Machine-learning estimates, not calculations

At the ML-HSE06 level, Ti on Hf's site next to interstitial Fe in monoclinic HfO2 [P21/c] (remark: shallow levels aren't counted) shows a ε(-1/-2) measured down from the conduction band edge of 0.48 eV. At the estimated HSE06 level, Ge on Si's site next to Te on Si's site in 4H-SiC shows a binding energy of the neutral pair of -0.05 eV.